Estimates for ideal, clean interfaces

Crystal	Functional	Work of separation [J m⁻²]
hexagonal ZrNi3 (10-10) on a β-Mo2N (100) substrate	estimated r2SCAN+rVV10	3.89